Values estimated by a neural network for real and hypothetical materials

Formula  Symmetry  Case  Functional  Result
Cu₃WLi₃P₄  #148  temperature: 300  ML-r2SCAN+rVV10  isotopically pure average lattice thermal conductivity at 300 K (r2SCAN, BTE) 2.85 W m-1 K-1
CuHg2AlSe4  I-4  at 300 K  ML-r2SCAN  isotopically pure lattice thermal conductivity 0.74 W m-1 K-1
Cu2MnGeS4  I-42m  -  ML-r2SCAN+rVV10  isotopically pure average lattice thermal conductivity at 300 K (r2SCAN, BTE) 6.6 W m-1 K-1
NiZn4O5  P-4m2  temperature: 300  ML-r2SCAN  isotopically pure average lattice thermal conductivity at 300 K (r2SCAN, BTE) 33 W m-1 K-1
ordered Rb₆Sr₀.₅Ca₀.₅Br₄Cl₄  #140  temperature: 300  ML-r2SCAN+rVV10  isotopically pure average lattice thermal conductivity at 300 K (r2SCAN, BTE) 0.63 W m-1 K-1
Tm₂As₆Se₃S₃O₉  #2  for T = 300 K  ML-r2SCAN+rVV10  isotopically pure lattice thermal conductivity 1.29 W m-1 K-1
Rh₃HoO₆  #12  -  ML-r2SCAN  isotopically pure average lattice thermal conductivity at 300 K (r2SCAN, BTE) 19.8 W m-1 K-1
LiAsSeS  #6  -  ML-r2SCAN+rVV10  isotopically pure average lattice thermal conductivity at 300 K (r2SCAN, BTE) 3.3 W m-1 K-1
Cd₃NF₃  #221  for T = 300 K  ML-r2SCAN  isotopically pure lattice thermal conductivity 4.4 W m-1 K-1
CdZrNb2O8  P2  temperature: 300  ML-r2SCAN  isotopically pure average lattice thermal conductivity at 300 K (r2SCAN, BTE) 3.8 W m-1 K-1
SiHg₂Te₅S₃  #121  -  ML-r2SCAN  isotopically pure average lattice thermal conductivity at 300 K (r2SCAN, BTE) 0.41 W m-1 K-1
CaSnC₂O₆  #14  for T = 300 K  ML-r2SCAN  isotopically pure lattice thermal conductivity 1.42 W m-1 K-1
ZnSb₄O₉  #13  -  ML-r2SCAN  isotopically pure average lattice thermal conductivity at 300 K (r2SCAN, BTE) 3.6 W m-1 K-1
Ca2UO5  P21/c  -  ML-r2SCAN+rVV10  isotopically pure average lattice thermal conductivity at 300 K (r2SCAN, BTE) 2.28 W m-1 K-1
ScLu₃O₆  #146  temperature: 300  ML-r2SCAN  isotopically pure average lattice thermal conductivity at 300 K (r2SCAN, BTE) 11.4 W m-1 K-1
SnMgAg₂Se₄  #82  for T = 300 K  ML-r2SCAN+rVV10  isotopically pure lattice thermal conductivity 0.50 W m-1 K-1